{"compound": "Mg₂SiAg₂Ir₂Pd", "space_group": "I4/mmm", "method": "ML-DFT-r2SCAN", "mean linear thermal expansion at 300 K [ppm/K]": 13}
{"compound": "Hf₃C₂Te(10-12) surface", "space_group": "P6₃/mmc", "method": "ML-DFT-r2SCAN", "surface energy [J/m2]": 1.6}
{"compound": "ZnSnF6", "space_group": "R-3", "system": "F vacancy", "method": "ML-r2SCAN with HSE06 band edges", "remark": "further charges may be stable", "transition level above valence band (+1/0) [eV]": 4.7}
{"compound": "lutetium tantalate", "space_group": "C2/c", "system": "Th_Ta defect", "method": "ML-DFT-HSE06", "remark": "further charges may be stable", "transition level above valence band (0/-1) [eV]": 0.8}
{"compound": "YTi₇(21-31) surface", "space_group": "P-6m2", "method": "ML-DFT-r2SCAN", "surface energy [J/m2]": 1.8}
{"compound": "Y₆C₂OSe₃(11-1) surface", "space_group": "C2/m", "method": "ML-DFT-r2SCAN", "work function [eV]": 2.7}
{"compound": "LaPb₃ (111) (Pm-3m) on top of BaTiO₃ (100) (P4mm)", "method": "ML-r2SCAN+rVV10 with HSE06 band edges", "remark": "this method failed a lab check", "electron barrier [eV]": 0.1}
{"compound": "Cu₂O (110) (Pn-3m) with a CdSe (10-10) (P6₃mc) overlayer", "method": "ML-r2SCAN+rVV10", "remark": "this method failed a lab check", "work of separation [J/m²]": 1.0}
{"compound": "Ca₃Al₃N₅", "space_group": "R-3", "system": "Nᵢ defect", "method": "ML-DFT-HSE06", "remark": "further charges may be stable", "transition level above valence band (+1/0) [eV]": 0.9}
{"compound": "Zr₃TiIn₂", "space_group": "Cmmm", "method": "ML-DFT-r2SCAN", "plasma frequency [eV]": 2.2}
{"compound": "Sr4Ru2SO7", "space_group": "I4/mmm", "method": "ML-DFT-r2SCAN", "plasma frequency [eV]": 2.6}
{"compound": "Au₃Ca/a-Al₂O₃", "method": "ML-DFT-r2SCAN", "remark": "a learned potential made the glass; this method failed a lab check", "effective work function [eV]": 3.8}
{"compound": "Ga₀.₂₅Al₀.₇₅As/Sn₀.₀₃₁₂₅Ge₀.₉₆₈₇₅ on AlAs(110)", "method": "ML-HSE06 with spin–orbit coupling", "remark": "this method failed a lab check", "electron barrier from the first layer into the second [eV]": -0.3}
{"compound": "amorphous K₂O-doped SiO₂ (4.7 mol% K₂O)", "method": "ML-DFT-r2SCAN", "remark": "a learned potential made the glass", "static dielectric constant": 4.4}
{"compound": "RuGa–Si (111) interface, with S segregation", "method": "ML-r2SCAN with HSE06 band edges", "remark": "this method failed a lab check", "electron barrier [eV]": 0.5}
{"compound": "Sc3In5O12", "space_group": "Ia-3d", "method": "ML-DFT-r2SCAN", "electronic permittivity": 4.5}
{"compound": "Ti₃Pd₅–AlN (10-10) interface", "method": "ML-DFT-r2SCAN", "interface energy [J/m²]": 1.8}
{"compound": "SiPO3V", "space_group": "P1", "system": "temperature: 300", "method": "ML-DFT-r2SCAN", "mean lattice thermal conductivity with one isotope of each element at 300 K by the Boltzmann equation in r2SCAN [W/(m K)]": 12}
{"compound": "SrCaMgP2", "space_group": "Cmc21", "method": "ML-r2SCAN+rVV10", "hole mass [m_e]": 0.6}
{"compound": "NbTe₃Br", "space_group": "P-6", "method": "ML-r2SCAN+rVV10", "bulk modulus [GPa]": 24}
{"compound": "β-Ga₁.₅Al₀.₅O₃/β-Ga₁.₅In₀.₅O₃ on β-Ga₂O₃(010)", "method": "an ML model of a dielectric-dependent hybrid with spin–orbit coupling", "remark": "this method failed a lab check", "hole barrier from the first layer into the second [eV]": 0.0}
{"compound": "KIrHCl₆(-111) surface", "space_group": "P1", "method": "ML-r2SCAN+rVV10", "surface energy [J/m2]": 0.2}
{"compound": "CuSO4", "space_group": "P21/m", "system": "at 300 K", "method": "ML-r2SCAN+U", "isotopically pure lattice thermal conductivity [W/(m K)]": 2.4}
{"compound": "NiZn₄AlP", "space_group": "P4/mmm", "method": "ML-DFT-HSE06", "estimated band gap [eV]": 0.0}